Estimated by a model fitted to DFT

ML-predicted r2SCAN run on SiC (space group F-43m), K_C with a neighbouring V_C with charge +1, 3C finished: energy barrier for diffusion (excluding formation) = 5.18 eV
ML-estimated r2SCAN run on HfZrO4, S_int in the 0 charge state, ordered ferroelectric finished: migration barrier = 0.87 eV
estimated HSE06 run on HfSiO4 (space group I41/amd), N migration by the vacancy mechanism, zircon-type, on O's site, paired with a vacancy of O, charge 0 finished: long-range migration barrier = 3.39 eV
ML-r2SCAN run on YF3, interstitial Ge atoms in charge state +2, orthorhombic finished: migration barrier = 1.37 eV